Machine-learning estimates, not calculations

## zinc-blende GaAs in F-43m, Ta on Ga's site next to interstitial Co
ML-HSE06 results
complex binding energy for total charge +2: -0.17 eV

## α-Al2O3, Hf occupying one Al site with K on the Al sublattice as its nearest neighbour
estimated HSE06 results
pair binding energy at total charge -3: -0.08 eV

## hafnon, HfSiO4, nearest-neighbor pair of an extra, interstitial carbon atom and a vacant hafnium site
ML-estimated HSE06 results
complex binding energy with E_F at the valence band's top: 2.37 eV

## baddeleyite-type HfO2, substitutional Zr on the Hf site adjacent to an interstitial H atom
ML-HSE06 results
binding energy (positive if they attract) (Zr_Hf(0) + H_i(+1) → Zr_Hf–H_i(+1)): 0.01 eV

## Si2N2O in Cmc21, one Ca atom in place of a host Si atom as a nearest neighbour of Sn occupying one Si site
ML-predicted HSE06 results
equilibrium binding energy at the valence band's top: 0.51 eV

## alpha-quartz SiO2 in P3221, 1NN complex of Sr on the Si sublattice with C at a site normally held by O
surrogate HSE06 results
binding energy of the pair in charge state +2: 7.36 eV

## silicon, interstitial Fe next to interstitial Mn
ML-estimated HSE06 results
binding energy (positive if they attract) (Fe_i(+1) + Mn_i(+1) → Fe_i–Mn_i(+2)): 0.24 eV

## c-BN, one Si atom in place of a host B atom in the first coordination shell of a single La atom replacing B
ML-estimated HSE06 results
binding energy (positive if they attract) (Fermi level at the conduction band's bottom): 0.99 eV

## 4H-SiC, In_C-S_C complex
ML-estimated HSE06 results
binding energy (positive if they attract) (In_C(-1) + S_C(0) → In_C–S_C(-1)): 0.28 eV

## HfZrO4 in Pc, first-neighbour pair formed by Be on the Zr sublattice and a single Mg atom replacing Hf, an ordered alloy
ML-HSE06 results
binding energy (positive if they attract) (Be_Zr(0) + Mg_Hf(-1) → Be_Zr–Mg_Hf(-1)): 1.43 eV

## zinc-blende ZnS, one Li atom in an interstitial position next to Cl substituting for S
ML-HSE06 results
binding energy with pair and constituents neutral: 1.16 eV

## zinc-blende InP, tin replacing an indium atom paired with an extra, interstitial sodium atom
surrogate HSE06 results
binding energy (positive if they attract) (Sn_In(+1) + Na_i(+1) → Sn_In–Na_i(+2)): -0.34 eV

## crystalline InGaZnO4, with Ga and Zn ordered in rows, single Ti atom replacing In paired with the Be-on-In substitution at nearest-neighbour distance
ML-HSE06 results
reaction energy gain for Be_In(0) + Ti_In(+1) → Be_In–Ti_In(+1): 0.14 eV

## monoclinic ZrO2, Te substituting for O beside Ge replacing a Zr atom
ML-estimated HSE06 results
energy gain upon Ge_Zr(0) + Te_O(0) → Ge_Zr–Te_O(0): 1.63 eV

## β-Si3N4, Mn_Si-P_Si complex
ML-HSE06 results
pair binding energy at total charge 0: 0.98 eV

## rock-salt MgO, C atom occupying an O site next to a Fe interstitial
ML-HSE06 results
pair binding energy for a Fermi level at the conduction band's bottom: 0.78 eV

## In0.5Ga0.5As, with In and Ga in alternate (001) planes (the real alloy is mostly random), Hf on In's site next to Mo on Ga's site
surrogate HSE06 results
charge-neutral pair binding energy: 0.06 eV

## bixbyite In2O3, first-neighbour pair formed by Be occupying one In site and substitutional Sc on the In site
ML-estimated HSE06 results
binding energy (positive if they attract) (Be_In(+1) + Sc_In(0) → Be_In–Sc_In(+1)): 0.28 eV

## C-type Sc2O3, complex of Ta on the Sc sublattice and the Hf-on-Sc substitution at nearest-neighbour separation
ML-predicted HSE06 results
binding energy (positive if they attract) (Hf_Sc(+1) + Ta_Sc(+1) → Hf_Sc–Ta_Sc(+2)): -0.13 eV

## wurtzite GaN, Lu substituting for Ga directly beside the Sc-on-Ga substitution
surrogate HSE06 results
fixed-charge binding energy (q = 0): -0.01 eV

## wurtzite ZnO, nearest-neighbor pair of Li in place of one Zn atom and a B atom occupying a Zn site
ML-predicted HSE06 results
binding energy (positive if they attract) (Fermi level at the valence band's top): 0.5 eV

## anatase (TiO2), Cl on O's site next to Cu on Ti's site
estimated HSE06 results
binding energy (positive if they attract) (Cl_O(+1) + Cu_Ti(-3) → Cl_O–Cu_Ti(-2)): 1.17 eV

## zinc-blende ZnSe in F-43m, Ga_Zn-Li_Zn pair
ML-predicted HSE06 results
binding energy (positive if they attract) (Ga_Zn(+1) + Li_Zn(-1) → Ga_Zn–Li_Zn(0)): 0.44 eV

## zircon, ZrSiO4, Te occupying one O site immediately neighbouring one Sc atom in place of a host Si atom
ML-HSE06 results
association energy for Sc_Si(-1) + Te_O(+2) → Sc_Si–Te_O(+1): 1.78 eV